## melt-quenched amorphous GaAsTeSe (atomic ratio Ga:As:Te:Se = 15:14:38:33)
ML-r²SCAN+rVV10 results
remark: a learned potential made the glass
energy of formation ΔEf: -0.15 eV/atom

## melt-quenched amorphous InTeS (atomic ratio In:Te:S = 10:23:67)
ML-r²SCAN+rVV10 results
remark: a learned potential made the glass
energy of formation ΔEf: -0.04 eV/atom

## amorphous Ta6Te94
ML-r²SCAN+rVV10 results
remark: a learned potential made the glass
energy of formation ΔEf: 0.06 eV/atom

## melt-quenched amorphous TiAs (atomic ratio Ti:As = 6:94)
ML-r²SCAN+rVV10 results
remark: a learned potential made the glass
energy of formation ΔEf: -0.01 eV/atom

## melt-quenched amorphous Zn36.6Sn5.1In4.6O53.7
ML-r²SCAN+rVV10 results
remark: a learned potential made the glass
energy of formation ΔEf: -1.61 eV/atom

## melt-quenched amorphous NaGeS (atomic ratio Na:Ge:S = 45:40:15)
ML-r²SCAN+rVV10 results
remark: a learned potential made the glass
energy of formation ΔEf: -0.44 eV/atom

## melt-quenched amorphous Si17.2Hf17.2B3O40.6N21.9
ML-r²SCAN+rVV10 results
remark: a learned potential made the glass
energy of formation ΔEf: -2.52 eV/atom

## melt-quenched amorphous GeSiTeSe (atomic ratio Ge:Si:Te:Se = 12:17:63:8)
ML-r²SCAN+rVV10 results
remark: a learned potential made the glass
energy of formation ΔEf: -0.01 eV/atom